| Compound | Space group | System | Functional | Remark | Result |
|---|---|---|---|---|---|
| HfP2O7 | P2_1 | at a temperature of 300 K | ML-r2SCAN meta-GGA | - | isotope-pure lattice thermal conductivity (LTC) 1.6 W/m-K |
| amorphous Si–La–Sr–O (22.5 at.% Si, 9.5 at.% La, 4.4 at.% Sr and 63.6 at.% O) | - | - | ML-r2SCAN meta-GGA | a learned potential made the glass | predicted bandgap with tail states 4.5 eV |
| BiOF (100) | P2_1/c | from the bulk band edges | ML-HSE06 hybrid DFT | - | ionisation energy 7.2 eV |
| amorphous Si70La26Ca4 oxynitride with 60% N | - | - | ML-r2SCAN with HSE06's shift | a learned potential made the glass; this method failed a lab check | predicted band gap energy by the Tauc method 4.3 eV |
| Dy (10-11) (P6_3/mmc) on top of Ca2SnO4 (010) (Pbam) | - | - | ML-r2SCAN+rVV10 with HSE06 band edges | this method failed a lab check; 4f levels left out | n-type Schottky barrier 0.3 eV |
| film of ScN (100) (Fm-3m) on GeTe (11-20) (R3m) | - | - | ML-r2SCAN+rVV10 with HSE06 band edges | - | valence band lineup (ScN measured from GeTe) -0.7 eV |
| Pd2Pt | Pnma | (001) surface | ML-r2SCAN meta-GGA | - | γ_surf 1.8 J/m^2 |
| Pt5Ga3 contact to AlP (110) | - | - | ML-r2SCAN meta-GGA | - | specific interfacial energy 0.3 J/m^2 |
| Au4ZnMg2 | Aem2 | - | ML-r2SCAN meta-GGA | - | plasma energy 6.6 eV |
| Yb6CdSnO12 | Pcca | - | ML-HSE06 hybrid DFT | - | predicted energy gap 4.2 eV |
| Na3LiBr4 | Cmmm | - | ML-r2SCAN+rVV10 | - | static εr 8 |
| Hg2Cd2ZnSe5 | I-4m2 | S interstitial (S_i) | an ML model of the study of a defect (r2SCAN+rVV10, against HSE06's band edges) | further charges may be stable | formation energy of the defect with the Fermi level at mid-gap, under growth conditions that favour it 1.4 eV |
| Ni (111) (Fm-3m) on an YGa2 (0001) (P6/mmm) substrate | - | - | ML-r2SCAN+rVV10 | this method failed a lab check | work of separation (WoS) 3.6 J/m^2 |
| a-Al0.8Ge0.2O1.6 on a 1L-MoTe2 substrate | - | - | ML-r2SCAN with hybrid band edges | a learned potential made the glass; this method failed a lab check | conduction band lineup (Al0.8Ge0.2O1.6 measured from MoTe2) 1.0 eV |
| Ca2Al2Te2S3 | P-3m1 | - | ML-HSE06 hybrid DFT | - | predicted energy gap 2.9 eV |
| Au3In contact to CdS (10-10) | - | - | ML-r2SCAN meta-GGA | - | specific interfacial energy 0.4 J/m^2 |
| Sc2In2N3 (001) | P-4m2 | - | ML-r2SCAN meta-GGA | - | WF 4.1 eV |
| Pnma GeS(001) on P21/m V2O5(001) | - | - | ML-r2SCAN+rVV10 with HSE06 band edges | - | valence band lineup (GeS measured from V2O5) 2.2 eV |
| BaGe2As2 | P4_2mc | Sn incorporated on the As sublattice (Sn_As) | ML-HSE06 hybrid DFT | further charges may be stable | (0/-1) charge transition level above the VBM 0.3 eV |
| TiBeZn15Si2O22 | P1 | - | ML-r2SCAN meta-GGA | - | bulk modulus B0 141 GPa |
| interface of PbTiO3 with CaTiO3, (001) orientation, at the in-plane lattice constant of SrHf0.25Ge0.75O3 | - | - | an ML model of a dielectric-dependent hybrid + SOC | this method failed a lab check | valence band lineup (PbTiO3 measured from CaTiO3) 1.2 eV |
| C22H18CdN8O8 | P-1 | - | ML-r2SCAN+rVV10 | - | electron effective mass m* 10 m₀ |
| Li10Hf5Si2Ni3O20 | P2/m | - | ML-r2SCAN+U | - | predicted energy gap 1.1 eV |
| AgNi6Si6 | P6/mmm | - | ML-r2SCAN meta-GGA | - | shear modulus 78 GPa |